Estimates, from a fitted model

For each compound: ML-estimated Debye temperature [K]; ML-estimated highest Γ-point phonon frequency [cm⁻¹]; ML-estimated total thermal conductivity [W/(m K)]; ML-estimated heat of formation [eV/atom]; ML-estimated melting temperature T_m [kelvins]
Fe2.92Sn1.02Te1.94Se0.06 | 199 257 4.61 -0.14 1130
CoAs6 | 340 311 3.29 -0.12 933
NaCu3Ta0.24Ru3.76O12 | 523 691 5.6 -1.2 1451
Tb2Zr2Te7 (No. 227) | 194 207 0.70 -1.3 1584
SrGa0.7Al0.3Ge | 275 326 10.9 -0.55 1261
Sr2Fe3As2O2 | 287 471 2.94 -1.4 1627
W0.97Mo0.03B2 | 629 907 54 -0.34 2567
O5P3 | 281 1291 4.49 -2.0 478
HfCuAs2 | 276 230 9.7 -0.65 1471
Fe6CoAl | 437 356 35.4 -0.11 1551
YSiPd2 | 279 313 9.4 -1.0 1655
CaZnAsF | 349 320 2.66 -2.0 1505
CeSiRh3 | 279 354 3.82 -0.9 1687
SrOs2 | 207 244 10.8 0.13 1961
GaP0.71Sb0.29 | 374 362 14.6 -0.41 1319
Co2Os2O7 | 450 702 8.4 -1.2 1560